# Surrogate-model predictions for known or invented materials

Fm-3m Pt(111) on Fm-3m Cs2ZrCl6(100) by ML-r2SCAN+rVV10 with HSE06 band edges (remark: this method failed a lab check) → electron barrier 2.58 eV